These calculated values have been blurred a little, so none is exact

We ran approximate HSE06 on one O atom in an interstitial position adjacent to Hf at a site normally held by Ga in β-Ga2O3 and found that its complex binding energy for total charge -1 is 1.67 eV. When a complex of a N atom occupying a C site and Si in place of one C atom in 4H-SiC is calculated with approximate HSE06, the binding energy with pair and constituents neutral is 0.07 eV.